Output of a DFT surrogate for known or invented materials

ML-r²SCAN shifted to the HSE06 gap gives ordered Ba0.25Ca0.75O (space group P4/mbm, tetragonal) a refractive index at long wavelengths of 1.88.
ML-r2SCAN predicts that O7 Si2 Zn1 Zr1 (space group C2, monoclinic) has a vibrational free energy (50 K) of 86.0 meV/atom.
ML-r²SCAN shifted to the HSE06 gap gives K2PdTe3O12 (space group R-3m) a direct absorption at 589 nm of 0.0 per μm.
ML-r²SCAN shifted to the HSE06 gap gives the rubidium americium fluoride Rb3AmF8 (space group I4/mmm, tetragonal) an onset of direct absorption at 10 per μm of 3.79 eV.
ML-r2SCAN gives the copper bismuth selenide CuBiSe (space group P213, cubic) a cohesive energy with spin-orbit coupling of 2.73 eV/atom.
ML-r²SCAN+rVV10 shifted to the HSE06 gap predicts that C16H15NO3V2 (space group P-1, triclinic) has a birefringence at 589 nm of 0.241.
ML-r2SCAN gives the (010) surface of Ta3PdIn2 (space group Cmmm) a tensile surface stress averaged over directions of 2.62 N/m.
ML-r2SCAN predicts that the copper hafnium oxide CuHf2O5 (space group C2/c, monoclinic) has a transverse sound speed of 2.79 km/s.
ML-r²SCAN with HSE06 band edges predicts that Eu on Cd's site in CdGaPS (space group R3m) (in the growth that favours it most) (remark: further charges may be stable) has a formation energy with Fermi level at valence band top (charge 0) of 1.72 eV.
ML-HSE06 + spin-orbit coupling gives the InAsSb (Sb fraction 0.25)–InAs heterointerface, (001) orientation, at the in-plane lattice constant of Al0.0625Ga0.9375Sb an estimated first layer's gap of 0.096 eV.
ML-LDA predicts that the yttrium titanium copper phosphide Y3Ti2Cu5P10 (space group P-43m, cubic) has a density of 5.13 g/cm³.
ML-HSE06 predicts that Cu2 F1 H3 O3 (space group P21/m, monoclinic) has an electronic polarisability of 7.9 Å³ per formula unit.
ML-r²SCAN+U gives As1 Ba2 O6 Y1 (space group Fm-3m, cubic) a net moment of 0.000 μB per atom.
ML-r2SCAN gives Bi3 Dy4 Ge1 Ir4 (space group P-3m1, trigonal) an interband ε2 (0.5 eV) of 48.
ML-r²SCAN+rVV10 predicts that Au2 S1 Si1 Sr4 (space group Imma, orthorhombic) has a resistivity times mean free path along best axis of 32.4 ×10⁻¹⁶ Ω m².
ML-r2SCAN gives the chromium vanadium carbide Cr4VC2 (space group Cmcm, orthorhombic) a rms Fermi velocity of 2.00 ×10⁵ m/s.
ML-r2SCAN predicts that intermetallic La4Co2Pt (space group C2/m, monoclinic) has a formation energy with spin-orbit coupling of -0.28 eV/atom.
ML-r²SCAN + spin-orbit coupling gives In2 Se2 Te2 Zn1 (space group C2, monoclinic) a r2SCAN gap with the coupling of 1.06 eV.
ML-r2SCAN gives the holmium chromium cobalt boride Ho2Cr6Co7B6 (space group C2, monoclinic) a lowest plasmon of 18.4 eV.
ML-r2SCAN gives a neutral Hg vacancy in HgP2 (space group C2/c) (Hg-rich) a change of net moment of 0.00 μB.
ML-r2SCAN gives intermetallic BaLaAu4 (space group Imm2, orthorhombic) a longitudinal sound speed of 2.73 km/s.
ML-r2SCAN gives Dy1 P1 Rh2 Sr1 (space group Pm, monoclinic) a sunlight absorbed by an opaque piece of 50.4 %.
ML-r2SCAN gives BaMgZnS3 (space group Pmn21) (at 300 K) a median speed (heat carriers) of 2.20 km/s.
ML-r²SCAN+rVV10 gives Br11 Fe1 Li4 Mn2 Rb1 (space group P21/c, monoclinic) a density of 3.93 g/cm³.